# Machine-learning estimates for possibly hypothetical materials (not calculations)

Calculations on K9O35Rb6Si10Y5 (space group Fmm2) (evaluated at temperature T = 300 K) with ML-r2SCAN+U yield a 50% thermal conductivity accumulation frequency of 49.3 cm^-1. Calculations on SrLaMnSnS6 (space group P1) with ML-r2SCAN+U and HSE06 yield a maximum energy harvesting figure of merit of 2.03 GPa.